Within ML-DFT-PBEsol, the (112) surface of Al8O7Cl8 [P21/m] is found to have an ionization energy of 5.70 eV.